Estimates from a network trained on simulations:

compound, functional, remark, formation energy E_f [eV per atom]
amorphous Si70In30 oxide, ML-r2SCAN+rVV10, a learned potential made the glass, -2.60
glassy Y0.55Hf0.45O1.725, ML-r2SCAN+rVV10, a learned potential made the glass, -3.77
glassy S15Si27Te58, ML-r2SCAN+rVV10, a learned potential made the glass, -0.11
"amorphous In2O3-Ga2O3-Al2O3 (29 mol% Ga2O3 and 23 mol% Al2O3, balance In2O3)", ML-r2SCAN+rVV10, a learned potential made the glass, -2.17
glassy Zr0.58Zn0.23Ca0.19O1.58, ML-r2SCAN+rVV10, a learned potential made the glass, -3.25
amorphous Sn56Mg44 oxide, ML-r2SCAN+rVV10, a learned potential made the glass, -2.17
glassy As17La18Se58Te7, ML-r2SCAN+rVV10, a learned potential made the glass, -0.69
melt-quenched amorphous Fe75Hf16P9, ML-DFT (r2SCAN), a learned potential made the glass, -0.09
glassy Ge3Se47Te50, ML-r2SCAN+rVV10, a learned potential made the glass, 0.09
glassy Al0.75Ga0.17Ba0.08O1.46, ML-r2SCAN+rVV10, a learned potential made the glass, -3.01
glassy Te0.42Ti0.38Al0.2OxNy (N/(N+O) = 0.2), ML-r2SCAN+rVV10, a learned potential made the glass, -2.11
amorphous Al53Ti23Hf13Y11 oxynitride with 21% N, ML-r2SCAN+rVV10, a learned potential made the glass, -2.97